Values estimated by a neural network for known or invented materials

We ran ML-r2SCAN on Pt2Te3 on c-BN(110) and found that its interface energy per unit area is 3.47 J m⁻².

When silicon (111) with a ScGa overlayer is calculated with ML-r2SCAN, the interface energy per unit area is 0.19 J m⁻².